ML-DFT (r2SCAN) predicts that the a-SiO2/a-HfO2 interface with Na–V oxide interlayer (cation ratio 50:50) (remark: a learned potential made the glass; this method failed a lab check; the HfO2 is largely crystalline) has a Vt shift of -1.096 V. ML-DFT (r2SCAN) gives a-SiO2/(Ag,Ta)Ox/a-HfO2 (interlayer with Ag:Ta = 50:50 and 10.9×10¹⁴ cations cm⁻²) (remark: a learned potential made the glass; this method failed a lab check; the HfO2 is largely crystalline) a Vt shift of -0.670 V. ML-DFT (r2SCAN) gives the a-SiO2/a-HfO2 interface with Zr–Bi oxide interlayer (cation ratio 75:25) (remark: a learned potential made the glass; this method failed a lab check; the HfO2 is largely crystalline) a Vt shift of -0.282 V. ML-DFT (r2SCAN) predicts that the a-SiO2/a-HfO2 interface with Sc–Te oxide interlayer (cation ratio 50:50) (remark: a learned potential made the glass; this method failed a lab check; the HfO2 is largely crystalline) has a Vt shift of -0.478 V. ML-DFT (r2SCAN) predicts that amorphous SiO2/HfO2 with an oxide layer of 75% Eu and 25% Ge (remark: a learned potential made the glass; this method failed a lab check; the HfO2 is largely crystalline) has a Vt shift of -0.363 V. ML-DFT (r2SCAN) gives amorphous SiO2/HfO2 with an oxide layer of 75% W and 25% Ge (remark: a learned potential made the glass; this method failed a lab check; the HfO2 is largely crystalline) a Vt shift of -0.193 V. ML-DFT (r2SCAN) predicts that amorphous SiO2/HfO2 with an oxide layer of 50% B and 50% Sm (remark: a learned potential made the glass; this method failed a lab check; the HfO2 is largely crystalline) has a Vt shift of -0.336 V. ML-DFT (r2SCAN) gives the a-SiO2/a-HfO2 interface with Al–Ga oxide interlayer (cation ratio 50:50) (remark: a learned potential made the glass; this method failed a lab check; the HfO2 is largely crystalline) a Vt shift of 0.166 V. ML-DFT (r2SCAN) gives the a-SiO2/a-HfO2 interface with Th–Pm oxide interlayer (cation ratio 75:25) (remark: a learned potential made the glass; this method failed a lab check; the HfO2 is largely crystalline) a Vt shift of -0.420 V. ML-DFT (r2SCAN) predicts that amorphous SiO2/HfO2 with an oxide layer of Sn, at 10.9×10¹⁴ cations/cm² (remark: a learned potential made the glass; this method failed a lab check; the HfO2 is largely crystalline) has a Vt shift of -0.016 V. ML-DFT (r2SCAN) gives a stack with Po oxide between amorphous SiO2 and amorphous HfO2 (remark: a learned potential made the glass; this method failed a lab check; the HfO2 is largely crystalline) a Vt shift of -0.844 V. ML-DFT (r2SCAN) predicts that a stack with Sn oxide between amorphous SiO2 and amorphous HfO2 (remark: a learned potential made the glass; this method failed a lab check; the HfO2 is largely crystalline) has a Vt shift of -0.016 V. ML-DFT (r2SCAN) gives the a-SiO2/a-HfO2 interface with Eu–Tm oxide interlayer (cation ratio 50:50) (remark: a learned potential made the glass; this method failed a lab check; the HfO2 is largely crystalline) a Vt shift of -0.353 V. ML-DFT (r2SCAN) gives amorphous SiO2/HfO2 with an oxide layer of 75% Mo and 25% Te (remark: a learned potential made the glass; this method failed a lab check; the HfO2 is largely crystalline) a Vt shift of -0.489 V. ML-DFT (r2SCAN) gives the a-SiO2/a-HfO2 interface with Ta–Nb oxide interlayer (cation ratio 75:25) (remark: a learned potential made the glass; this method failed a lab check; the HfO2 is largely crystalline) a Vt shift of -0.207 V. ML-DFT (r2SCAN) predicts that the a-SiO2/a-HfO2 interface with Dy–W oxide interlayer (cation ratio 75:25) (remark: a learned potential made the glass; this method failed a lab check; the HfO2 is largely crystalline) has a Vt shift of -0.265 V. ML-DFT (r2SCAN) gives amorphous SiO2/HfO2 with an oxide layer of 75% Lu and 25% Rb (remark: a learned potential made the glass; this method failed a lab check; the HfO2 is largely crystalline) a Vt shift of -0.685 V. ML-DFT (r2SCAN) predicts that amorphous SiO2/HfO2 with an oxide layer of 50% Gd and 50% V (remark: a learned potential made the glass; this method failed a lab check; the HfO2 is largely crystalline) has a Vt shift of -0.259 V. ML-DFT (r2SCAN) gives the a-SiO2/a-HfO2 interface with Ce–Nd oxide interlayer (cation ratio 50:50) (remark: a learned potential made the glass; this method failed a lab check; the HfO2 is largely crystalline) a Vt shift of -0.512 V. ML-DFT (r2SCAN) gives the a-SiO2/a-HfO2 interface with Ba–Te oxide interlayer (cation ratio 50:50) (remark: a learned potential made the glass; this method failed a lab check; the HfO2 is largely crystalline) a Vt shift of -1.040 V. ML-DFT (r2SCAN) gives the a-SiO2/strontium oxide/a-HfO2 heterostructure with an interlayer cation sheet density of 3.6×10¹⁴ cm⁻² (remark: a learned potential made the glass; this method failed a lab check; the HfO2 is largely crystalline) a Vt shift of -1.148 V. ML-DFT (r2SCAN) gives the a-SiO2/a-HfO2 interface with Po–Y oxide interlayer (cation ratio 50:50) (remark: a learned potential made the glass; this method failed a lab check; the HfO2 is largely crystalline) a Vt shift of -0.736 V. ML-DFT (r2SCAN) predicts that the a-SiO2/a-HfO2 interface with Ra–Nb oxide interlayer (cation ratio 50:50) (remark: a learned potential made the glass; this method failed a lab check; the HfO2 is largely crystalline) has a Vt shift of -0.769 V. ML-DFT (r2SCAN) gives the a-SiO2/a-HfO2 interface with Nb–Cs oxide interlayer (cation ratio 75:25) (remark: a learned potential made the glass; this method failed a lab check; the HfO2 is largely crystalline) a Vt shift of -0.782 V. ML-DFT (r2SCAN) gives the a-SiO2/a-HfO2 interface with Gd–Hg oxide interlayer (cation ratio 75:25) (remark: a learned potential made the glass; this method failed a lab check; the HfO2 is largely crystalline) a Vt shift of -0.687 V. ML-DFT (r2SCAN) gives the a-SiO2/a-HfO2 interface with W–B oxide interlayer (cation ratio 75:25) (remark: a learned potential made the glass; this method failed a lab check; the HfO2 is largely crystalline) a Vt shift of -0.209 V. ML-DFT (r2SCAN) gives the a-SiO2/a-HfO2 interface with Eu–Pb oxide interlayer (cation ratio 75:25) (remark: a learned potential made the glass; this method failed a lab check; the HfO2 is largely crystalline) a Vt shift of -0.570 V. ML-DFT (r2SCAN) predicts that a-SiO2/(Pa,Ti)Ox/a-HfO2 (interlayer with Pa:Ti = 50:50 and 3.6×10¹⁴ cations cm⁻²) (remark: a learned potential made the glass; this method failed a lab check; the HfO2 is largely crystalline) has a Vt shift of -0.150 V. ML-DFT (r2SCAN) predicts that amorphous SiO2/HfO2 with an oxide layer of 50% Sc and 50% Y (remark: a learned potential made the glass; this method failed a lab check; the HfO2 is largely crystalline) has a Vt shift of -0.261 V. ML-DFT (r2SCAN) predicts that the a-SiO2/a-HfO2 interface with Be–B oxide interlayer (cation ratio 50:50) (remark: a learned potential made the glass; this method failed a lab check; the HfO2 is largely crystalline) has a Vt shift of 0.025 V. ML-DFT (r2SCAN) predicts that amorphous SiO2/HfO2 with an oxide layer of 50% Po and 50% Yb (remark: a learned potential made the glass; this method failed a lab check; the HfO2 is largely crystalline) has a Vt shift of -0.693 V. ML-DFT (r2SCAN) predicts that the a-SiO2/a-HfO2 interface with Ge–Yb oxide interlayer (cation ratio 50:50) (remark: a learned potential made the glass; this method failed a lab check; the HfO2 is largely crystalline) has a Vt shift of -0.124 V.